# Machine-learning estimates for possibly hypothetical materials (not calculations)

When monoclinic ordered Zn0.5Hg0.5Te0.25Se0.75 (space group C2) is calculated with ML-r2SCAN+rVV10, the mean sound speed is 1.86 km/s.
We ran ML-r2SCAN on triclinic Sc6In2GaRu6 (space group P-1) and found that its interband ε2 (5 eV) is 10.6.
We ran ML-r2SCAN on trigonal Sr5La2Pd17 (space group P3m1) and found that its states at the Fermi level is 0.360 per eV per atom.
When MgInO2 (space group Pnnm) is calculated with ML-r2SCAN, the electron mass (along c) is 0.274 m_e.